Values estimated by a neural network for real and hypothetical materials (not first-principles results)

Crystal	Symmetry	Functional	Predicted band gap [eV]
WMnCs₂N₄	F4̄3m	ML-r2SCAN	0.00
Sn2ZrC2OF	R3m	ML-r2SCAN	0.00
Ba₅MnZnGe₄Bi	P6̄m2	ML-r2SCAN+rVV10	0.00
CdCa₇O₈	Fm3̄m	ML-r2SCAN	3.67